Estimates for ideal, clean interfaces

formula, functional, remark, work of separation [J m-2]
MnPd(001)/Al₅C₃N(0001) interface, ML-estimated r2SCAN+rVV10, this method failed a lab check: work of separation, 1.79
Pm-3m TmTl(100) on Fm-3m ThP(100), ML-estimated r2SCAN+rVV10, -, 1.88
TiGa₃(001)/tantalum ditelluride (201̄) interface, ML-estimated r2SCAN+rVV10, -, 1.18
Ti₆O(0001)/zinc telluride (100) interface, ML-estimated r2SCAN+rVV10, this method failed a lab check: work of separation, 2.12
strontium manganite (100)/zinc oxide (112̄0) interface, ML-estimated r2SCAN+rVV10, -, 2.66
LuPd(111)/Ni₃Ge(100) interface, ML-estimated r2SCAN+rVV10, -, 3.85
molybdenum monocarbide (112̄0)/disilicon dinitride oxide (010) interface, ML-estimated r2SCAN+rVV10, this method failed a lab check: work of separation, 3.54
P-1 HfZrO4(101) [baddeleyite (-101)] on Pmn21 Cu2CdSiSe4(110), ML-estimated r2SCAN+rVV10, -, 0.57
molybdenum disilicide (001)/potassium chloride (100) interface, ML-estimated r2SCAN+rVV10, this method failed a lab check: work of separation, 0.31
P6/mmm TiB2(10-11) on I41/amd Sn(110), ML-estimated r2SCAN+rVV10, -, 1.99
LuRh₂(111)/TiIr₃(111) interface, ML-estimated r2SCAN+rVV10, -, 4.81
rock-salt niobium nitride (100)/SrMg(110) interface, ML-estimated r2SCAN+rVV10, -, 1.54
P21/c Ba3P14(010) on P-3m1 La2O2Se(01-11), ML-estimated r2SCAN+rVV10, -, 0.47
trimolybdenum silicide (100)/silica(001) [P4₁2₁2] interface, ML-estimated r2SCAN+rVV10, this method failed a lab check: work of separation, 2.96
Pnma Ca2Ge(100) on I41/amd ZrSiO4(110), ML-estimated r2SCAN+rVV10, -, 0.77
trinickel silicide (110)/tantalum nitride (101̄1) [P6̄m2] interface, ML-estimated r2SCAN+rVV10, -, 4.61
dizirconium silicide (101)/TmAu(111) interface, ML-estimated r2SCAN+rVV10, -, 2.8
germanium(100)/copper indium diselenide (101) interface, ML-estimated r2SCAN+rVV10, -, 1.06
nickel antimonide (101̄0)/hafnium digermanide (001) interface, ML-estimated r2SCAN+rVV10, -, 1.3
copper(II) sulfide (0001)/t-ZrO₂(101) interface, ML-estimated r2SCAN+rVV10, this method failed a lab check: work of separation, 1.16
ZrMo₂(110)/Sb₂Te₂Se(0001) interface, ML-estimated r2SCAN+rVV10, this method failed a lab check: work of separation, 2.5
osmium(0001)/vanadium pentoxide (001) (shcherbinaite structure) interface, ML-estimated r2SCAN+rVV10, this method failed a lab check: a work of adhesion's change between two substrates, 1.09
Cu₃VS₄(110)/Na₂PtO₂(011) interface, ML-estimated r2SCAN+rVV10, -, 0.88
aluminum(111)/trinickel diselenide (101̄1) interface, ML-estimated r2SCAN+rVV10, -, 1.48
C2/m Ni3Sn4(001) on P4/nmm LaCuOSe(102), ML-estimated r2SCAN+rVV10, this method failed a lab check: work of separation, 1.16
strontium(111)/tantalum monoboride (101) (CrB structure) interface, ML-estimated r2SCAN+rVV10, "this method has passed no lab check, and failed one on pairs that react", 1.92
Fm-3m YH2(110) on Pnma PtSi(101), ML-estimated r2SCAN+rVV10, -, 2.19
HoRh(111)/titanium monosilicide (001) interface, ML-estimated r2SCAN+rVV10, -, 3.37
Ima2 Ba2In2O5(100) on Pm-3m KMgF3(100), ML-estimated r2SCAN+rVV10, -, 0.92
C2/m Pt3Si(10-1) on R-3c LaAlO3(11-20), ML-estimated r2SCAN+rVV10, this method failed a lab check: work of separation, 1.95
iron monoboride (110)/ThRh₃(100) interface, ML-estimated r2SCAN+rVV10, -, 4.72
zinc(101̄0)/beryllium sulfide (110) interface, ML-estimated r2SCAN+rVV10, this method failed a lab check: work of separation, 0.36